* film of R3̄m PtTe(0001) on P6₃/mmc MoSe₂(0001): ML-r2SCAN+rVV10 (remark: this method failed a lab check) work of separation 0.35 J/m²
* film of Pnnm NiSb₂(101) on Pm3̄m CoGa(110): ML-r2SCAN+rVV10 (remark: this method failed a lab check) work of separation 1.95 J/m²
* film of Fm3̄m HfN(100) on Pnma LaYO₃(100): ML-r2SCAN+rVV10 (remark: this method failed a lab check) work of separation 1.76 J/m²
* film of Cmce BaB₂Se₆(001) on P2₁/m ZrSe₃(001): ML-r2SCAN+rVV10 (remark: this method failed a lab check) work of separation 0.24 J/m²